Estimates for ideal, clean interfaces

We ran estimated r²SCAN+rVV10 on P4/nmm InBi(102) on Fddd RuGa2(111) (remark: this method failed a lab check: work of separation) and found that its work per unit area to separate the interface into two free surfaces is 1.3 J/m^2.
When a film of rhombohedral B13C2(0001) on gallium selenide (0001) [P63/mmc] is calculated with estimated r²SCAN+rVV10 (remark: this method failed a lab check: work of separation), the work per unit area to separate the interface into two free surfaces is 0.77 J/m^2.
When a film of bcc tantalum(110) on orthorhombic Sr2SnS4(010) is calculated with estimated r²SCAN+rVV10 (remark: this method failed a lab check: work of separation), the work per unit area to separate the interface into two free surfaces is 1.94 J/m^2.
We ran estimated r²SCAN+rVV10 on I4/mmm TiH2(101) on P6/mmm YbSi2(10-11) and found that its work per unit area to separate the interface into two free surfaces is 1.67 J/m^2.
When a film of orthorhombic barium zinc fluoride (110) on orthorhombic CsCuO(110) is calculated with estimated r²SCAN+rVV10, the work per unit area to separate the interface into two free surfaces is 0.66 J/m^2.
We ran estimated r²SCAN+rVV10 on a film of cubic actinium dihydride (110) on cubic lead selenide (110) (remark: this method failed a lab check: work of separation) and found that its work per unit area to separate the interface into two free surfaces is 1.29 J/m^2.
We ran estimated r²SCAN+rVV10 on Pnnm RuSb2(101) on P3121 BiPO4(10-10) and found that its work per unit area to separate the interface into two free surfaces is 0.79 J/m^2.
We ran estimated r²SCAN+rVV10 on P4/nmm BaHfN2(001) on Pnnm FeP2(101) and found that its work per unit area to separate the interface into two free surfaces is 1.18 J/m^2.